Learned estimates of DFT results (not first-principles results):

With ML-HSE06, we obtain for a native N interstitial in Ca7GeN6 [Amm2, no. 38] (remark: further charges may be stable) a transition level ε(+1/0) measured from the VBM of 1.15 eV.

Calculations on a (001)-oriented surface of TaNb6V [Pmm2, no. 25] with ML-r2SCAN yield a surface formation energy of 2.31 J/m2.

Calculations on a-Sc27.3Si10.6O62.1 with ML-r2SCAN (remark: a learned potential made the glass) yield a predicted gap with tail states of 4.22 eV.

With an ML model of the study of adsorption in HSE06+D4 (starting from r2SCAN+rVV10's structures), we obtain for a (010)-oriented surface of Ag2BSe3 [Pnma, no. 62] a H* adsorption energy ΔE_ads (hybrid DFT, HSE06+D4) of -0.26 eV.